A neutral Tl vacancy in Tl4Sn in R-3m (Tl-rich) was studied in ML-r2SCAN, where its formation energy equals 0.4 eV.
A neutral O vacancy defect (VO) in clinopyroxene NaFeGe$_2$O$_6$ (O-rich) was studied in ML-r2SCAN+U, where its formation energy equals 3.5 eV.
A neutral As vacancy defect (VAs) in cubic ScAs in Fm$\bar{3}$m (As-rich) was studied in ML-r2SCAN, where its formation energy equals 3.5 eV.
A neutral N vacancy defect (VN) in tetragonal ScHf$_4$N$_4$ in I4/m (N-rich) was studied in ML-r2SCAN, where its formation energy equals 4.0 eV.
Within ML-r2SCAN, a neutral Ti vacancy defect (VTi) in tetragonal TiInCo in P4/nmm (Ti-rich) is found to have a formation energy of 2.4 eV.
A neutral Ti vacancy defect (VTi) in hexagonal Ti$_5$InSb$_3$ in P6$_3$/mcm (Ti-rich) was studied in ML-r2SCAN, where its formation energy equals 0.9 eV.
Within ML-r2SCAN, a neutral O vacancy defect (VO) in orthorhombic PuO$_2$(NO$_3$) in Imm2 (O-rich) is found to have a formation energy of 1.1 eV.
A neutral Re vacancy defect (VRe) in orthorhombic Ta$_4$Re$_{28}$GeW$_7$C$_{21}$ in Cmcm (Re-rich) was studied in ML-r2SCAN, where its formation energy equals 1.3 eV.
A neutral Cd vacancy defect (VCd) in monoclinic HgCd$_2$ZnO$_4$ in Pc (Cd-rich) was studied in ML-r2SCAN, where its formation energy equals 5.0 eV.
A neutral S vacancy defect (VS) in monoclinic KCrP$_2$S$_7$ in C2 (S-rich) was studied in ML-r2SCAN, where its formation energy equals 1.1 eV.
A neutral Ta vacancy defect (VTa) in orthorhombic Ta$_2$ReNi$_2$PdRu$_2$ in Pmmm (Ta-rich) was studied in ML-r2SCAN, where its formation energy equals 3.6 eV.
A neutral Cu vacancy defect (VCu) in monoclinic Cu$_{28}$Be$_3$Ge$_5$ in Cm (Cu-rich) was studied in ML-r2SCAN, where its formation energy equals 0.2 eV.
Within ML-r2SCAN, a neutral N vacancy defect (VN) in orthorhombic Ti$_3$N$_4$ in Cmcm (N-rich) is found to have a formation energy of 0.7 eV.
A neutral N vacancy in Zn4ThN4 in I41/amd (N-rich) was studied in ML-r2SCAN, where its formation energy equals 1.0 eV.
Within ML-r2SCAN, a neutral Si vacancy defect (VSi) in tetragonal LaIrSi$_3$ in I4mm (Si-rich) is found to have a formation energy of 1.7 eV.
Within ML-r2SCAN, a neutral O vacancy defect (VO) in orthorhombic Sr$_2$MoO$_5$ in Pna2$_1$ (O-rich) is found to have a formation energy of 4.3 eV.
Within ML-r2SCAN, a neutral Cu vacancy defect (VCu) in orthorhombic ordered CuTe$_{0.75}$S$_{0.25}$ in Pmn2$_1$ (Cu-rich) is found to have a formation energy of 0.9 eV.
A neutral Al vacancy defect (VAl) in hexagonal Pt$_2$Al$_3$ in P6$_3$/mmc (Al-rich) was studied in ML-r2SCAN, where its formation energy equals 2.4 eV.
Within ML-r2SCAN, a neutral O vacancy defect (VO) in cubic Pt$_3$Bi$_4$O$_{12}$ in I$\bar{4}$3d (O-rich) is found to have a formation energy of 2.1 eV.
Within ML-r2SCAN, a neutral F vacancy defect (VF) in monoclinic Ag$_2$MgAlF$_7$ in P2$_1$ (F-rich) is found to have a formation energy of 4.8 eV.
Within ML-r2SCAN, a neutral Au vacancy defect (VAu) in hexagonal NiAuAs in P$\bar{6}$2m (Au-rich) is found to have a formation energy of -0.1 eV.
Within ML-r2SCAN, a neutral Se vacancy defect (VSe) in monoclinic Ni$_3$TeSe in P2$_1$/m (Se-rich) is found to have a formation energy of 2.3 eV.
Within ML-r2SCAN, a neutral O vacancy defect (Va$_{O}$) in triclinic Al$_4$V$_2$O$_{11}$ in P$\bar{1}$ (O-rich) is found to have a formation energy of 3.8 eV.
A neutral S vacancy defect (VS) in orthorhombic AuScSnSeS$_2$ in Cmcm (S-rich) was studied in ML-r2SCAN+rVV10, where its formation energy equals 1.9 eV.
A neutral Cd vacancy in Mg12Zn2Cd6Te5S15 in P21/c (Cd-rich) was studied in ML-r2SCAN+rVV10, where its formation energy equals 2.1 eV.
Within ML-r2SCAN, a neutral Si vacancy defect (VSi) in rhombohedral Ca$_4$Y$_3$Th$_3$Al$_6$Si$_8$ in R$\bar{3}$m (Si-rich) is found to have a formation energy of 2.3 eV.
A neutral Al vacancy defect (VAl) in tetragonal Y$_2$Pd$_2$Al in P4/mbm (Al-rich) was studied in ML-r2SCAN, where its formation energy equals 1.9 eV.
Within ML-r2SCAN, a neutral O vacancy in Cu3ZnV4O14 in P1 (O-rich) is found to have a formation energy of 2.5 eV.
A neutral Na vacancy defect (VNa) in orthorhombic Na$_8$Hf$_4$Se$_9$S$_3$ in Pmmm (Na-rich) was studied in ML-r2SCAN, where its formation energy equals 2.6 eV.
A neutral In vacancy defect (VIn) in rhombohedral CdInPS in R3m (In-rich) was studied in ML-r2SCAN+rVV10, where its formation energy equals 4.6 eV.
Within ML-r2SCAN, a neutral La vacancy in LaInSi2 in Cmcm (La-rich) is found to have a formation energy of 3.9 eV.
A neutral O vacancy defect (VO) in rhombohedral Mg$_6$SbO$_{12}$ in R$\bar{3}$ (O-rich) was studied in ML-PBEsol, where its formation energy equals -0.4 eV.